Estimated by a model fitted to DFT

monoclinic hafnium dioxide (P2_1/c), nitrogen interstitial neighboring nitrogen replacing oxygen
functional: estimated HSE06
complex binding energy (positive = bound) for N_O⁻ + N_i³⁻ -> (N_O–N_i)⁴⁻: -0.56 eV